Predictions of a model fitted to DFT (not simulated directly).

We ran ML-r2SCAN+rVV10 on Fddd TiGe2(111) on Pm-3m HfRu(100) (remark: this method failed a lab check) and found that its work of separation is 3.93 J/m².
When the orthorhombic Hf$_3$AlN(001)/tetragonal BaTiO$_3$(110) interface is calculated with ML-r2SCAN+rVV10 (remark: this method failed a lab check), the work of separation is 2.27 J/m².
We ran ML-r2SCAN+rVV10 on the hexagonal Pt$_2$Ge(10$\bar{1}$0)/cubic La$_2$Hf$_2$O$_7$(110) interface (remark: this method failed a lab check) and found that its work of separation is 0.99 J/m².
When the MAX-phase Ti$_2$GaN(0001)/cubic AlAs(100) interface, fit 2 is calculated with ML-r2SCAN+rVV10 (remark: this method failed a lab check), the work of separation is 3.31 J/m².
When the cubic BaSnO$_3$(100)/cubic InSb(110) interface is calculated with ML-r2SCAN+rVV10 (remark: this method failed a lab check), the work of separation is 0.81 J/m².
We ran ML-r2SCAN+rVV10 on the hexagonal NbSe$_2$(0001)/hexagonal Zr$_3$Al$_3$C$_5$(0001) interface (remark: this method failed a lab check) and found that its work of separation is 2.17 J/m².
When Cmcm CaTi2O4(001) on R-3c Al2O3(11-23) is calculated with ML-r2SCAN+rVV10 (remark: this method failed a lab check), the work of separation is 2.18 J/m².
When the orthorhombic BaZnF$_4$(010)/rhombohedral RbDyO$_2$(10$\bar{1}$4) interface is calculated with ML-r2SCAN+rVV10 (remark: this method failed a lab check), the work of separation is 0.62 J/m².